magnesium nitride Mg5N2 (C2/c, no. 15), (110) surface plane
functional: ML-r2SCAN
work function φ: 3.3 eV

LaNa2Ru (Cmcm), (010) surface
functional: ML-r2SCAN
work function φ: 2.5 eV

calcium copper germanide CaCuGe3 (Pm-3n, no. 223), (211) surface plane
functional: ML-r2SCAN
work function φ: 3.9 eV

ScTi6AlV4Te6 (C2, no. 5), (20-1) surface plane
functional: ML-r2SCAN
work function φ: 3.7 eV

iron cobalt silicide FeCoSi (P-3m1, no. 164), (0001) surface plane
functional: ML-r2SCAN
work function φ: 4.2 eV

CeRu3Cu intermetallic (Pm-3m, no. 221), (110) surface plane
functional: ML-r2SCAN+rVV10
work function φ: 3.9 eV

MnCo6Al5 intermetallic (Cmmm, no. 65), (201) surface plane
functional: ML-r2SCAN
work function φ: 4.7 eV

K2Zr6Ge3O6 (Im-3), (411) surface
functional: ML-r2SCAN
work function φ: 2.8 eV

CaCoGa4 (Cmcm), (010) surface
functional: ML-r2SCAN+rVV10
work function φ: 4.2 eV

LaPtBi (P-6m2), (11-22) surface
functional: ML-r2SCAN
work function φ: 3.4 eV

Dy3Ag3Ca8 intermetallic (Immm, no. 71), (123) surface plane
functional: ML-r2SCAN
work function φ: 3.0 eV

TiCu4Sn intermetallic (F-43m, no. 216), (211) surface plane
functional: ML-r2SCAN
work function φ: 4.3 eV

Na2Ca2Zn15 intermetallic (R-3m, no. 166), (01-12) surface plane
functional: ML-PBEsol
work function φ: 3.4 eV

Ir6CdGa4Au intermetallic (P2_1, no. 4), (100) surface plane
functional: ML-r2SCAN
work function φ: 4.8 eV

CdFe2 (Fd-3m), (211) surface
functional: ML-r2SCAN
work function φ: 4.0 eV

gallium niobium sulfide GaNbS2 (P-6m2, no. 187), (10-12) surface plane
functional: ML-r2SCAN
work function φ: 4.4 eV